These calculated values have been blurred a little, so none is exact.

The approximate DFT (r2SCAN) solute-vacancy binding energy (positive = attractive) for Cr migration by the vacancy mechanism in Rh (Fm-3m, fcc, on Rh's site, paired with a vacancy of Rh) is -0.01 eV.
Density functional theory with approximate r2SCAN with HSE06 band edges puts the barrier height Φ_Bn for a TiPdGe/SiGe(001) Schottky junction (remark: this method failed its lab check) at 0.50 eV.
Based on approximate DFT (r2SCAN), the ΔE (substituting for Ge in Si0.75Ge0.25 atomic layer 2, relative to the main interface site) for the Si0.75Ge0.25/Si(001) heterostructure with an interfacial Ge or Si atom replaced by Be (sheet concentration of 1.69×10¹⁴ atoms/cm²) (remark: the alloy is an ordered stand-in) is estimated at about 0.0 eV.
We report the approximate DFT (r2SCAN) E_m (3D) for Au_i diffusion in orthorhombic YF3 (Pnma, No. 62, q = +3) as about 1.81 eV.
Turning to an Y3Si5/Si(110) Schottky junction, with segregated Ir (remark: this method failed its lab check), the approximate r2SCAN with HSE06 band edges barrier height Φ_Bn amounts to about -0.22 eV.
Within the approximate hybrid DFT (HSE06) approximation, the E_b for B_Ge[-1] + B_Ge[-1] -> (B_Ge–B_Ge)[-2] (energy released on pairing) for the B_Ge–B_Ge center in zinc-blende SiGe (F-43m, No. 216, alloy in an ordered configuration) takes the value -0.8 eV.
Question: For the Al_Ge–N_O center in quartz-type GeO2, what is the E_b for neutral pair from neutral constituents (energy released on pairing) in approximate hybrid DFT (HSE06)? Answer: 1.75 eV.
The approximate DFT (r2SCAN) result for the highest TS energy among impurity hops of Vac_Zr-mediated In_Zr diffusion in rock-salt ZrN (Fm-3m, No. 225) is about 1.51 eV.
The approximate hybrid DFT (HSE06) prediction for the metastable E_CBM - E(0/-1) of Ga on Hf's site next to interstitial H in HfZrO4 (Pc, an ordered alloy) is -0.34 eV.
For the activation energy for diffusion of Vac_Al-mediated Ag_Al diffusion in fcc Al (Fm-3m, No. 225), approximate DFT (r2SCAN) yields 1.85 eV.
